Estimated by a model fitted to DFT

formula  space group  case  functional  result
hexagonal GaN  -  bromine-vacancy pair (Br_{N}–V_{Ga})  estimated HSE06  complex binding energy (Br_{N}^2+ + V_{Ga}^2- -> (Br_{N}-V_{Ga})^0, > 0 is attractive) 4.21 eV
MgO  Fm-3m  sodium-selenium pair (Na_{Mg}–Se_{O})  surrogate HSE06  complex binding energy (Na_{Mg}^- + Se_{O}^0 -> (Na_{Mg}-Se_{O})^-, > 0 is attractive) 0.05 eV
InGaZnO4  P2/m  lithium-phosphorus pair (Li_{In}–P_{Ga}), alloy with ordered site occupancy  estimated HSE06  complex binding energy (Li_{In}^0 + P_{Ga}^2+ -> (Li_{In}-P_{Ga})^2+, > 0 is attractive) 0.39 eV
alpha-Al2O3  R-3c  nitrogen-manganese pair (N_{O}–Mn_{i})  ML-predicted HSE06  complex binding energy (N_{O}^+ + Mn_{i}^3+ -> (N_{O}-Mn_{i})^4+, > 0 is attractive) 0.43 eV